These calculated values have been blurred a little, so none is exact.

For Na as an interstitial at the interface of Si0.5Ge0.5 on Si(110) (0.6×10¹⁴ per cm²) (remark: the alloy is an ordered stand-in), the approximate r2SCAN segregation energy (from the interior of Si0.5Ge0.5) is about 0.04 eV.
The approximate r2SCAN prediction for the segregation energy (from the interior of GaAs) of B in place of Al or Ga at the interface of Al0.5Ga0.5As on GaAs(001) (0.78×10¹⁴ per cm²) is about 0.0 eV.
For the Al0.25Ga0.75N/GaN(0001) heterojunction with an interfacial S_N defect (2.85×10¹⁴ per cm²), we find the approximate r2SCAN segregation energy (from the interior of GaN) to be 0.0 eV.
For Cu as an interstitial at the interface of Si on Si0.75Ge0.25(001) (1.66×10¹⁴ per cm²) (remark: the alloy is an ordered stand-in), the segregation energy (from the interior of Si0.75Ge0.25) expected from approximate r2SCAN is -0.1 eV.
At the approximate HSE06 level, the segregation energy (from the interior of In0.25Ga0.75As) for Cd in place of Ga or In at the interface of In0.25Ga0.75As on GaAs(001) (1.56×10¹⁴ per cm²) is 0.12 eV.
Applied to Cu as an interstitial at the interface of Si0.5Ge0.5 on Si(001) (1.69×10¹⁴ per cm²) (remark: another sort of site lies lower; the alloy is an ordered stand-in), approximate HSE06 gives the segregation energy (from the interior of Si0.5Ge0.5) as about -0.23 eV.
The approximate HSE06 result for the segregation energy (from the interior of Al0.25Ga0.75As) of the Al0.25Ga0.75As/GaAs(001) heterojunction with an interfacial Cl interstitial (1.56×10¹⁴ per cm²) is -0.07 eV.
For reference, the approximate r2SCAN segregation energy (from the interior of AlAs) for zinc substituted for aluminum or gallium at the interface between AlAs and the GaAs(001) substrate (1.56×10¹⁴ per cm²) is -0.21 eV.
